Machine-learning estimates, not calculations

P63/mmc Ti2AlC (0001)/Pm-3n Cr3Si (100) interface
functional: surrogate r2SCAN+rVV10
W_sep: 4.75 J/m2

Fd-3m MgCu2 (100)/P42/mnm SnO2 (100) interface
functional: surrogate r2SCAN+rVV10
remark: this method failed a lab check: work of separation
W_sep: 2.64 J/m2

rock salt-type SrO (001) covered by Ce (111)
functional: surrogate r2SCAN+rVV10
remark: this method failed a lab check: a work of adhesion's change between two substrates
W_sep: 1.11 J/m2

I4/mmm Pt2Si (100)/Fd-3m Si (100) interface
functional: surrogate r2SCAN+rVV10
remark: this method failed a lab check: work of separation
W_sep: 3.17 J/m2

calcite-type CaCO3 (10−14) covered by Sr (111)
functional: surrogate r2SCAN+rVV10
remark: this method failed a lab check: a work of adhesion's change between two substrates
W_sep: 0.61 J/m2

Pm-3m TbZn (100)/I4/mmm In (001) interface
functional: surrogate r2SCAN+rVV10
W_sep: 2.25 J/m2

I41/amd TiO2 (101)/P-3m1 La2O3 (0001) interface
functional: surrogate r2SCAN+rVV10
W_sep: 1.66 J/m2

F-43m AlAs (111)B/P-3m1 CaMg2Sb2 (0001) interface
functional: surrogate r2SCAN+rVV10
W_sep: 1.31 J/m2